Learned estimates of DFT results for materials that may not exist

BaHf0.5Ti0.5O3/SrZrO3 interface on a (001) BaSnO3 substrate / an ML model of a dielectric-dependent hybrid with spin–orbit coupling (remark: this method failed a lab check) / valence band discontinuity ΔEv (positive if higher in BaHf0.5Ti0.5O3) 0.49 eV
β-(In0.25Ga0.75)2O3/β-Al0.75In0.25GaO3 interface on a (010) β-Ga2O3 substrate / an ML model of a dielectric-dependent hybrid with spin–orbit coupling (remark: this method failed a lab check) / valence band discontinuity ΔEv (positive if higher in β-In0.5Ga1.5O3) 0.02 eV